{"compound": "In₀.₁₈₇₅Al₀.₃₇₅Ga₀.₄₃₇₅Sb–In₀.₆₂₅Ga₀.₃₇₅As₀.₆₈₇₅Sb₀.₃₁₂₅ heterointerface, coherently strained to (110)-oriented InAs", "method": "ML-HSE06+SOC", "remark": "this method failed a lab check", "hole barrier from the first layer into the second [eV]": 0.3}
{"compound": "CdS/In0.4375Al0.375Ga0.1875As on In0.25Ga0.75As(001)", "method": "ML-HSE06+SOC", "remark": "this method failed a lab check", "hole barrier from the first layer into the second [eV]": -1.3}
{"compound": "In0.1875Ga0.8125As0.3125Sb0.6875/In0.25Al0.75As0.25Sb0.75 on InAs0.5625P0.4375(001)", "method": "ML-HSE06+SOC", "remark": "this method failed a lab check", "hole barrier from the first layer into the second [eV]": 0.2}
{"compound": "Al₀.₇₅Ga₀.₂₅Sb–In₀.₂₅Al₀.₅₆₂₅Ga₀.₁₈₇₅As₀.₃₇₅Sb₀.₆₂₅ heterointerface, coherently strained to (001)-oriented InP", "method": "ML-HSE06+SOC", "remark": "this method failed a lab check", "hole barrier from the first layer into the second [eV]": 0.2}
{"compound": "Si0.25Ge0.75/Al0.3125Ga0.6875As0.625P0.375 on Si(001)", "method": "ML-HSE06+SOC", "remark": "this method failed a lab check", "hole barrier from the first layer into the second [eV]": 0.7}
{"compound": "Hg0.5625Cd0.4375Se/Zn0.25Mg0.75Se0.0625Te0.9375 on GaSb(001)", "method": "ML-HSE06+SOC", "remark": "this method failed a lab check", "hole barrier from the first layer into the second [eV]": 0.0}
{"compound": "In₀.₃₁₂₅Ga₀.₆₈₇₅As₀.₇₅P₀.₂₅–In₀.₆₂₅Al₀.₃₇₅P heterointerface, coherently strained to (001)-oriented GaAs", "method": "ML-HSE06+SOC", "remark": "this method failed a lab check", "hole barrier from the first layer into the second [eV]": 0.6}
{"compound": "Al₀.₈₇₅Ga₀.₁₂₅As₀.₈₇₅P₀.₁₂₅–Zn₀.₈₇₅Mg₀.₁₂₅Se₀.₆₂₅Te₀.₃₇₅ heterointerface, coherently strained to (110)-oriented Ge", "method": "ML-HSE06+SOC", "remark": "this method failed a lab check", "hole barrier from the first layer into the second [eV]": -0.1}
{"compound": "Ge–Si₀.₀₆₂₅Ge₀.₉₃₇₅ heterointerface, coherently strained to (110)-oriented ZnS", "method": "ML-HSE06+SOC", "remark": "this method failed a lab check", "hole barrier from the first layer into the second [eV]": 0.0}
{"compound": "In₀.₃₁₂₅Ga₀.₆₈₇₅As₀.₁₈₇₅Sb₀.₈₁₂₅–AlAs₀.₅₆₂₅P₀.₄₃₇₅ heterointerface, coherently strained to (001)-oriented GaAs", "method": "ML-HSE06+SOC", "remark": "this method failed a lab check", "hole barrier from the first layer into the second [eV]": 1.8}
{"compound": "Al₀.₆₂₅Ga₀.₃₇₅As–In₀.₆₈₇₅Al₀.₃₁₂₅As heterointerface, coherently strained to (001)-oriented GaAs", "method": "ML-HSE06+SOC", "remark": "this method failed a lab check", "hole barrier from the first layer into the second [eV]": -0.4}
{"compound": "Hg₀.₅Zn₀.₃₁₂₅Mg₀.₁₈₇₅S–Cd₀.₃₁₂₅Mg₀.₆₈₇₅Se heterointerface, coherently strained to (001)-oriented GaAs₀.₃₁₂₅Sb₀.₆₈₇₅", "method": "ML-HSE06+SOC", "remark": "this method failed a lab check", "hole barrier from the first layer into the second [eV]": 0.3}
{"compound": "In₀.₃₁₂₅Ga₀.₆₈₇₅As₀.₇₅Sb₀.₂₅–InP heterointerface, coherently strained to (001)-oriented Al₀.₆₂₅Ga₀.₃₇₅As₀.₄₃₇₅Sb₀.₅₆₂₅", "method": "ML-HSE06+SOC", "remark": "this method failed a lab check", "hole barrier from the first layer into the second [eV]": 0.7}
{"compound": "AlAs₀.₈₇₅Sb₀.₁₂₅–AlAs₀.₂₅Sb₀.₇₅ heterointerface, coherently strained to (001)-oriented In₀.₉₃₇₅Ga₀.₀₆₂₅P", "method": "ML-HSE06+SOC", "remark": "this method failed a lab check", "hole barrier from the first layer into the second [eV]": -0.6}
{"compound": "Al₀.₃₇₅Ga₀.₆₂₅As–Ge heterointerface, coherently strained to (001)-oriented Si", "method": "ML-HSE06+SOC", "remark": "this method failed a lab check", "hole barrier from the first layer into the second [eV]": -0.8}
{"compound": "MgS0.5Se0.4375Te0.0625/Hg0.125Mg0.875S0.25Se0.4375Te0.3125 on Hg0.625Mg0.375Se(110)", "method": "ML-HSE06+SOC", "remark": "this method failed a lab check", "hole barrier from the first layer into the second [eV]": -0.4}
{"compound": "GaAs0.4375Sb0.5625/In0.8125Al0.125Ga0.0625As on InP(001)", "method": "ML-HSE06+SOC", "remark": "this method failed a lab check", "hole barrier from the first layer into the second [eV]": 0.4}
{"compound": "In₀.₅Al₀.₁₈₇₅Ga₀.₃₁₂₅As–Al₀.₇₅Ga₀.₂₅As₀.₃₇₅Sb₀.₆₂₅ heterointerface, coherently strained to (001)-oriented GaAs", "method": "ML-HSE06+SOC", "remark": "this method failed a lab check", "hole barrier from the first layer into the second [eV]": -0.4}
{"compound": "Si₀.₀₉₃₇₅Ge₀.₉₀₆₂₅–In₀.₃₁₂₅Ga₀.₆₈₇₅As heterointerface, coherently strained to (001)-oriented In₀.₃₇₅Ga₀.₆₂₅As", "method": "ML-HSE06+SOC", "remark": "this method failed a lab check", "hole barrier from the first layer into the second [eV]": 0.6}
{"compound": "Zn₀.₃₁₂₅Mg₀.₆₈₇₅S₀.₀₆₂₅Se₀.₉₃₇₅–AlAs₀.₆₂₅Sb₀.₃₇₅ heterointerface, coherently strained to (001)-oriented GaAs", "method": "ML-HSE06+SOC", "remark": "this method failed a lab check", "hole barrier from the first layer into the second [eV]": -1.8}
{"compound": "Ge–Si₀.₇₁₈₇₅Ge₀.₂₈₁₂₅ heterointerface, coherently strained to (001)-oriented Si₀.₈₇₅Ge₀.₁₂₅", "method": "ML-HSE06+SOC", "remark": "this method failed a lab check", "hole barrier from the first layer into the second [eV]": 0.8}
{"compound": "MgS₀.₂₅Se₀.₆₂₅Te₀.₁₂₅–AlAs₀.₀₆₂₅Sb₀.₉₃₇₅ heterointerface, coherently strained to (001)-oriented GaSb", "method": "ML-HSE06+SOC", "remark": "this method failed a lab check", "hole barrier from the first layer into the second [eV]": -1.8}
{"compound": "In₀.₆₈₇₅Ga₀.₃₁₂₅As–In₀.₅Al₀.₂₅Ga₀.₂₅As heterointerface, coherently strained to (001)-oriented In₀.₃₇₅Al₀.₆₂₅As", "method": "ML-HSE06+SOC", "remark": "this method failed a lab check", "hole barrier from the first layer into the second [eV]": 0.2}
{"compound": "In₀.₆₈₇₅Ga₀.₃₁₂₅P₀.₉₃₇₅Sb₀.₀₆₂₅–In₀.₁₈₇₅Al₀.₈₁₂₅As heterointerface, coherently strained to (001)-oriented InP", "method": "ML-HSE06+SOC", "remark": "this method failed a lab check", "hole barrier from the first layer into the second [eV]": 0.1}